Neural-network predictions for known or invented materials (not calculations).

[ML-r²SCAN+U] Nb2 O6 Ta1 Y1 [C222_1]: elastic constant (C13) = 111 GPa
[ML-r2SCAN] C3 Hf1 Ta2 [P6_3/mcm]: elastic constant (C13) = 172 GPa
[ML-r2SCAN] As2 Fe2 Hf1 Y1 [I4mm]: elastic constant (C13) = 70 GPa
[ML-r2SCAN] Nb4InPtC2 [P-6m2]: elastic constant (C13) = 147 GPa
[ML-r2SCAN] Cr1 La1 Nb2 O11 Y1 [Cc]: elastic constant (C13) = 75 GPa
[ML-r2SCAN] Co2 Cu9 Sc6 Si1 [P2/m]: elastic constant (C13) = 75 GPa
[ML-r2SCAN] Ag2Cu [P-3m1]: elastic constant (C13) = 74 GPa
[ML-r2SCAN] Au14 Ca1 Si4 [I4/mmm]: elastic constant (C13) = 106 GPa
[ML-r2SCAN] Ga1 Pt1 [Cmcm]: elastic constant (C13) = 126 GPa
[ML-r²SCAN+rVV10] matlockite-type CeOBr: elastic constant (C13) = 29 GPa
[ML-r2SCAN] Zn3AgSn2 [P4/mmm]: elastic constant (C13) = 57 GPa
[ML-r2SCAN] BaAg6In6 [Immm]: elastic constant (C13) = 45 GPa
[ML-r²SCAN+U] Ga1 Mn1 O3 [Cmcm]: elastic constant (C13) = 115 GPa
[ML-r²SCAN+U] Cs6Mn3Cr2Ga3F22 [Amm2]: elastic constant (C13) = 31 GPa
[ML-r²SCAN+rVV10] Ba4 P4 Zr1 [P4_2/nmc]: elastic constant (C13) = 28 GPa
[ML-r2SCAN] MnGa2Si3 [C2/m]: elastic constant (C13) = 42 GPa